Within ML-HSE06, K<sub>3</sub>RbNa<sub>4</sub>Te<sub>3</sub>WO<sub>16</sub> [P-1] is found to have a predicted minimum direct band gap of 4.37 eV.
Cs<sub>3</sub>KInAs<sub>7</sub>O<sub>16</sub> [Cmm2] was studied in ML-DD-r2SCANH, where its DD-r²SCANH direct–fundamental gap difference E<sub>g</sub>,dir − E<sub>g</sub> equals 0.028 eV.
SrCaMgZrNi8 [I-4m2] was studied in ML-r2SCAN, where its ε″ (interband, 1.5 eV) equals 30.1.
Within ML-HSE06, Ca<sub>2</sub>Al<sub>2</sub>Cd<sub>3</sub>BiAu [P3m1] is found to have a predicted energy gap including spin-orbit interaction of 0.00 eV.
Within ML-r2SCAN, Rb<sub>2</sub>Ge<sub>2</sub>O<sub>3</sub> [I2<sub>1</sub>3] is found to have a modulus of elasticity of 42.3 GPa.
Within ML-r2SCAN, Ca2EuY3Ag3Au3 [Im-3m] is found to have an E<sub>coh</sub> (SOC) of 3.73 eV atom⁻¹.
Within ML-r2SCAN, Na<sub>5</sub>Ni<sub>12</sub>O<sub>32</sub> [Cm] is found to have an abs((N_↑ − N_↓)/(N_↑ + N_↓)) at E<sub>F</sub> of 89.1 %.
antiperovskite K<sub>3</sub>OI (at a temperature of 300 K) was studied in ML-r2SCAN+rVV10, where its frequency below which phonons contribute 50% of κ<sub>L</sub> equals 53.2 1/cm.
Ga<sub>4</sub>Pt<sub>3</sub>Au<sub>2</sub> [P-3m1] was studied in ML-r2SCAN, where its abs. cross section per particle volume (small sphere in water, 700–1350 nm) equals 3.90 μm²/μm³.
PaBiTiO5 [P21/c] was studied in ML-HSE06, where its predicted energy gap including spin-orbit interaction equals 0.81 eV.
Within ML-r2SCAN+rVV10, a Ta<sub>2</sub>Ni(101) [I4/mcm]/Ta<sub>4</sub>AlC<sub>3</sub>(0001) [P6<sub>3</sub>/mmc] junction is found to have a work function of Ta<sub>2</sub>Ni minus that of Ta<sub>4</sub>AlC<sub>3</sub> of -0.56 eV.
PdPtAgGe [F-43m] was studied in ML-r2SCAN, where its formation energy per atom including spin-orbit coupling equals -0.19 eV atom⁻¹.